ML-PBE0 predicts that MnTi₈Sn₇F₄₈ (Fm3̄m, no. 225) has a predicted band gap of 3.17 eV. ML-r2SCAN with HSE06's shift predicts that amorphous Si₀.₈La₀.₂O₁.₅₀₂N₀.₂₆₅ (remark: a learned potential made the glass; this method failed a lab check) has a predicted optical band gap E_g from the Tauc plot of 5.63 eV.